Approximate values from a learned model for materials that may not exist (not simulated directly).

| Compound | Space group | Theory | Electronic contribution to the dielectric constant |
|---|---|---|---|
| Sr₂Br₂TeSF₂ | #99 | ML-HSE06 hybrid DFT | 4.60 |
| Li₃AlS₂ | #160 | ML-r2SCAN and r2SCAN+rVV10 | 5.56 |